Ho8Te7SClF7 (P-1) / ML-r²SCAN / static k value: 17.0
tetragonal Zn2HfGe2O8 (P4bm) / ML-r²SCAN / static k value: 12.1
monoclinic CsTaV2O8 (P2_1/m) / ML-r²SCAN / static k value: 13.1
Mg2HgO3 (C2/m) / ML-r²SCAN / static k value: 12.5
CuNiVO4 (Cmcm) / ML-r²SCAN+U and HSE06 / static k value: 11.6
triclinic C15H10N2S (P-1) / ML-r²SCAN / static k value: 4.21
rhombohedral Sr2Ca4Lu3Sb3O18 (R-3) / ML-r²SCAN / static k value: 19.4
HfO(SO4) (C2/c) / ML-r²SCAN / static k value: 10.3
orthorhombic Zn2Be3O5 (Cmc2_1) / ML-r²SCAN / static k value: 8.1
Mn3In18Te4Pd2O36 (R3m) / ML-r²SCAN+U and HSE06 / static k value: 12.6
orthorhombic SrZn2WN4 (Pmn2_1) / ML-r²SCAN / static k value: 12.8
monoclinic AsVO4 (P2/c) / ML-r²SCAN+U and HSE06 / static k value: 24.4